Approximate values from a learned model.

Calculations on the rhombohedral NaInS₂(101̄4)/tetragonal MnF₂(110) heterojunction with ML-r2SCAN+rVV10 with HSE06 band edges yield a valence band offset ΔE_v (positive if lower in the substrate) of 0.5 eV. With ML-r2SCAN+rVV10 with HSE06 band edges, we obtain for C2/m MgV2O6(001) on Pbcn MgTe2O5(001) a valence band offset ΔE_v (positive if lower in the substrate) of -2.1 eV. With ML-r2SCAN+rVV10 with HSE06 band edges, we obtain for the trigonal BaZnO₂(101̄0)/tetragonal Bi₂O₂Se(101) heterojunction a valence band offset ΔE_v (positive if lower in the substrate) of -1.2 eV. Calculations on the trigonal CaMg₂Bi₂(0001)/orthorhombic RuAl₂(001) heterojunction with ML-r2SCAN+rVV10 with HSE06 band edges yield a valence band offset ΔE_v (positive if lower in the substrate) of -0.2 eV. Calculations on the tetragonal WO₃(001)/cubic SnTe(100) heterojunction with ML-r2SCAN+rVV10 with HSE06 band edges yield a valence band offset ΔE_v (positive if lower in the substrate) of -2.7 eV. With ML-r2SCAN+rVV10 with HSE06 band edges, we obtain for F-43m BP(110) on Fm-3m PbS(110) a valence band offset ΔE_v (positive if lower in the substrate) of -0.1 eV. Calculations on the cubic CaO(100)/orthorhombic SrHfO₃(010) heterojunction with ML-r2SCAN+rVV10 with HSE06 band edges yield a valence band offset ΔE_v (positive if lower in the substrate) of 0.3 eV. With ML-r2SCAN+rVV10 with HSE06 band edges, we obtain for the cubic CdS(110)/tetragonal CdGeAs₂(101) heterojunction a valence band offset ΔE_v (positive if lower in the substrate) of -1.3 eV.